Estimates, from a fitted model

# ML-estimated band gap E_g [electron volts]; ML-estimated melting point [K]; ML-estimated bulk modulus K [gigapascals]; ML-estimated atomic volume Ω [Å³]
Al0.85Mn0.15N (aluminum manganese nitride) 4.81 2300 190 10.9
Cd4SSe1.8O0.2Te 1.47 1400 53 28
Ce3SiAgO7 (#173) 2.93 2100 124 14.4
Ba2NaS5Ag3 1.31 1200 43.9 24
Ni0.89Sr0.11O 3.43 2000 171 10.0
Cs3Sb0.08Bi1.92Cl9 3.09 930 13.7 34
SrAlSnH 0.54 990 40.2 23
Ga0.89In0.11N 2.89 2000 185 11.9
Zn0.2004Mg0.8016Te0.97Sb0.028 2.73 1300 39.8 32
Cs2SCrCl2O12 2.97 520 15.7 17.4
ZnSb2Se4 1.13 850 28.0 26
Bi4VAsO11 2.70 1200 70 14.4
Cs2Sn0.96In0.04I5.95 1.25 720 10.4 44
Tm3In5O12 (thulium indium oxide) 3.72 2200 165 13.3
Cd0.94Mg0.06Te (cadmium magnesium telluride) 1.64 1200 41.1 33
In1.65Cu1.15Se1.85 (indium copper selenide) 0.91 1000 47.1 23
CrHg3S2Se4 1.23 880 30.3 25
FeP0.92As0.08Se 0.27 1400 128 14.8
AgAl0.21Ga0.79O2 (silver aluminum gallium oxide) 2.58 1600 167 12.1
Rb9Bi13Se24 (rubidium bismuth selenide) 0.81 1100 33.2 32
Na0.8Ag0.2Br (sodium silver bromide) 4.39 750 21.6 27
CsScS2 (cesium scandium sulfide) 3.18 1700 49.8 26
Al0.46Dy3Ga0.04S7Si 2.59 1600 74 21
Bi4GdNaTe3S5 0.62 1100 41.2 28
LaClO3 6.07 970 55 15.9
LuMnS3 (lutetium manganese sulfide) (#185) 1.49 1600 66 21
RbSn2Cl5 (rubidium tin chloride) 3.95 570 17.2 29
BaRbB5O9 4.28 1100 36.7 12.8
FeLiAs2O7 2.50 1100 71 11.9
K2Hg3S4 (potassium mercury sulfide) (#15) 2.55 960 26.6 26
Sr4As2S 1.52 1700 44.3 30
FeRh2O4 (iron rhodium oxide) 1.70 1800 187 11.1